CaCoRhSi$_{2}$ (Amm2) / ML-r2SCAN / ω$_{p}$ 3.71 eV
ZnNi3ScB (P6/mmm) / ML-r2SCAN / ω$_{p}$ 3.99 eV
Sr$_{2}$Mn$_{3}$Al (R$\bar{3}$m) / ML-r2SCAN / ω$_{p}$ 2.46 eV
LaY$_{7}$HfSc$_{7}$Pd$_{4}$ (P1) / ML-r2SCAN / ω$_{p}$ 1.47 eV
YZn$_{2}$Ga$_{3}$Si$_{4}$ (C2/m) / ML-r2SCAN / ω$_{p}$ 3.57 eV
HgCrSnSe$_{4}$ (Imma) / ML-r2SCAN / ω$_{p}$ 1.96 eV
MgTaZn$_{3}$ (Cmcm) / ML-r2SCAN / ω$_{p}$ 3.93 eV
Mg3Zn2Ga8IrPd10 (Pnma) / ML-r2SCAN / ω$_{p}$ 4.79 eV
La$_{3}$Zn$_{4}$Ga$_{2}$Pd$_{6}$Au$_{3}$ (P6/mmm) / ML-r2SCAN / ω$_{p}$ 4.33 eV
MnAuNbS$_{4}$ (Cm) / ML-r²SCAN+rVV10 / ω$_{p}$ 1.48 eV
Ca$_{2}$MgCo$_{7}$ (P$\bar{4}$m2) / ML-r²SCAN, from the Fermi surface / average plasma frequency 3.98 eV
W$_{3}$N$_{6}$(P$_{2}$N$_{7}$) (P$\bar{6}$2m) / ML-PBEsol, from the Fermi surface / average plasma frequency 1.51 eV